Estimates for ideal, clean interfaces

| Compound | Method | Remark | Work of separation [J/m²] |
|---|---|---|---|
| cubic SrTe(100) covered by cubic NdSe(100) | surrogate r2SCAN+rVV10 | this method failed a lab check: work of separation | 0.48 |